# Surrogate-model predictions

crystal & method & remark & interface separation energy [J/m2] \\
\hline
Ho (10-11) grown on TaSi$_{2}$ (10-10) & ML-r2SCAN+rVV10 & this method failed a lab check & 3.6 \\
Pa-3 PtAs2(100) on P-4m2 Ga2AsP(001) [zincblende (100)] & ML-r2SCAN+rVV10 & this method failed a lab check & 1.4 \\
monoclinic MoO$_{2}$ (010) grown on SrMg$_{2}$Sb$_{2}$ (0001) & ML-r2SCAN+rVV10 & this method failed a lab check & 1.0 \\
BaSe (100) grown on Zn (0001) & ML-r2SCAN+rVV10 & this method failed a lab check & 0.6 \\
HfSiS (001) grown on MoO$_{3}$ (100) & ML-r2SCAN+rVV10 & this method failed a lab check & 0.4 \\
P42/mnm MoO2(100) on R-3m TlSbTe2(11-20) & ML-r2SCAN+rVV10 & this method failed a lab check & 0.4 \\
Fm-3m TaN(100) on P63/mmc SrCuAs(0001) & ML-r2SCAN+rVV10 & this method failed a lab check & 0.8 \\
Pm-3m CuAu3(110) on P2/c ScNbO4(010) & ML-r2SCAN+rVV10 & this method failed a lab check & 1.0 \\
LaYO$_{3}$ (100) grown on ScAlO$_{3}$ (001) & ML-r2SCAN+rVV10 & this method failed a lab check & 2.9 \\
Sb$_{2}$Te$_{3}$ (0001) grown on RbSmO$_{2}$ (0001) & ML-r2SCAN+rVV10 & this method failed a lab check & 0.3 \\
Ta$_{5}$N$_{6}$ (0001) grown on Xe (100), coincidence cell 3 & ML-r2SCAN+rVV10 & this method failed a lab check & 0.3 \\
P63/mmc Sr(10-10) on Fm-3m HoN(100) & ML-r2SCAN+rVV10 & this method failed a lab check & 0.8 \\
Fm-3m BaO(100) on Pbam PbZrO3(001) & ML-r2SCAN+rVV10 & this method failed a lab check & 2.5 \\
ZrPtGe (001) grown on orthorhombic perovskite BaTiO$_{3}$ (010) & ML-r2SCAN+rVV10 & this method failed a lab check & 1.7 \\
ScAuSn (110) grown on TiO$_{2}$ (100) (P4$_{2}$/mnm) & ML-r2SCAN+rVV10 & this method failed a lab check & 1.4 \\
Pmmn Ag3Sn(001) on Pnma ScAlO3(100) & ML-r2SCAN+rVV10 & this method failed a lab check & 0.8 \\
GaSe (0001) (P6$_{3}$/mmc) grown on Ti$_{2}$AlC (0001) & ML-r2SCAN+rVV10 & this method failed a lab check & 2.3 \\
Fm-3m Li3Sb(110) on Pc Ag2ZnSiS4(010) & ML-r2SCAN+rVV10 & this method failed a lab check & 0.8 \\
Co$_{2}$Si (100) grown on CdF$_{2}$ (111), coincidence cell 3 & ML-r2SCAN+rVV10 & this method failed a lab check & 1.3 \\
SrN$_{2}$O$_{6}$ (100) grown on SrBi$_{2}$Ta$_{2}$O$_{9}$ (100) & ML-r2SCAN+rVV10 & this method failed a lab check & 0.7 \\
OsSi (110) grown on Y$_{3}$Ge$_{5}$ (010) & ML-r2SCAN+rVV10 & this method failed a lab check & 2.7 \\
Pnma Ca2Sn(101) on I41/a ZrGeO4(001) & ML-r2SCAN+rVV10 & this method failed a lab check & 1.6 \\
VN (100) grown on tetragonal GeO$_{2}$ (110), coincidence cell 2 & ML-r2SCAN+rVV10 & this method failed a lab check & 1.2 \\
SrS (100) grown on RbSmO$_{2}$ (0001) & ML-r2SCAN+rVV10 & this method failed a lab check & 0.1 \\
cubic La$_{2}$O$_{3}$ (110) grown on NiSi (001) & ML-r2SCAN+rVV10 & this method failed a lab check & 2.0 \\
TiTc (110) grown on Pt$_{6}$Ni$_{5}$ (001) (P2$_{1}$/m), coincidence cell 2 & ML-r2SCAN+rVV10 & this method failed a lab check & 5.1 \\
rhombohedral MoS$_{2}$ (0001) grown on Cu$_{2}$O (111), coincidence cell 2 & ML-r2SCAN+rVV10 & this method failed a lab check & 0.7 \\
TlSbTe$_{2}$ (10-14) grown on cubic LaAlO$_{3}$ (110) & ML-r2SCAN+rVV10 & this method failed a lab check & 0.6 \\
BaSe (100) grown on ZnPdF$_{6}$ (01-12) & ML-r2SCAN+rVV10 & this method failed a lab check & 0.9 \\
TiSi$_{2}$ (010) (Cmcm) grown on KO (001) (Immm), coincidence cell 2 & ML-r2SCAN+rVV10 & this method failed a lab check & 0.4 \\
RbF (100) grown on HfN (100) & ML-r2SCAN+rVV10 & this method failed a lab check & 0.9 \\
ZrN (100) grown on ScAlN$_{2}$ (100) [wurtzite (11-20)] & ML-r2SCAN+rVV10 & this method failed a lab check & 1.7 \\